# A fitted model's guesses for possibly hypothetical materials (not calculations)

- RhPd2Ni2 [F-43m]: ML-r²SCAN interband imaginary permittivity ε″ at 0.75 eV 68